Surrogate-model predictions

| Formula | Space group | System | Theory | Migration barrier [eV] |
|---|---|---|---|---|
| Y2O3 | Ia-3 | Ge migration by the interstitial mechanism, bixbyite, charge -2 | ML-predicted r2SCAN | 1.33 |
| BeO | P63mc | interstitial Ta diffusion, wurtzite, net charge 0 | ML-estimated HSE06 | 1.74 |
| ZnS | F-43m | Co migration by the interstitial mechanism, zinc-blende, charge +3 | ML-r2SCAN | 1.03 |
| MgO | Fm-3m | Ag migration by the interstitial mechanism, rock-salt, charge +2 | surrogate HSE06 | 0.67 |
| YOF | R-3m | S migration by the interstitial mechanism, rhombohedral, charge -2 | surrogate r2SCAN | 1.65 |
| SiC | F-43m | Ba–vacancy pair moving on the Si sublattice, 3C, doubly negative | ML-predicted r2SCAN | 4.29 |
| Al2O3 | R-3c | I–vacancy pair moving on the O sublattice, corundum, singly negative | surrogate r2SCAN | 5.31 |
| SnO | P4/nmm | interstitial Pd diffusion, tetragonal, doubly positive | ML-estimated r2SCAN | 0.93 |
| Ge | - | interstitial Hf diffusion, singly positive | ML-estimated r2SCAN | 1.86 |
| WSe2 | P63/mmc | interstitial Pd diffusion, bulk 2H, doubly positive | surrogate r2SCAN | 1.2 |
| AlAs | - | Si–vacancy pair moving on the As sublattice, doubly positive | ML-predicted r2SCAN | 2.2 |
| Sc2O3 | Ia-3 | interstitial Pt diffusion, bixbyite, doubly positive | estimated HSE06 | 1.9 |
| GaN | - | interstitial Co diffusion, triply positive | estimated HSE06 | 2.04 |
| GaP | F-43m | Y migration by the interstitial mechanism, zinc-blende, charge +3 | ML-predicted r2SCAN | 1.79 |
| InP | - | interstitial N diffusion, singly negative | ML-estimated HSE06 | 1.67 |
| GaSb | - | interstitial C diffusion, doubly negative | ML-estimated r2SCAN | 0.83 |
| GeO2 | P42/mnm | interstitial Be diffusion, rutile, doubly positive | ML-predicted r2SCAN | 0.7 |
| TiC | Fm-3m | Ga–vacancy pair moving on the Ti sublattice, rock-salt | surrogate r2SCAN | 4.73 |
| BN | P63/mmc | Co migration by the interstitial mechanism, hexagonal, charge 0 | ML-estimated r2SCAN | 0.17 |
| Cu2O | Pn-3m | interstitial vanadium diffusion, cuprite, net charge 0 | ML-predicted r2SCAN | 0.69 |
| ZnSe | - | Hf–vacancy pair moving on the Zn sublattice, net charge 0 | ML-estimated HSE06 | 1.65 |
| Si | - | Ti–vacancy pair moving on the Si sublattice, singly negative | ML-r2SCAN | 1.75 |
| BAs | F-43m | Re migration by the interstitial mechanism, zinc-blende, charge +3 | ML-r2SCAN | 2.57 |
| ZnTe | - | interstitial W diffusion, doubly positive | ML-predicted r2SCAN | 1.18 |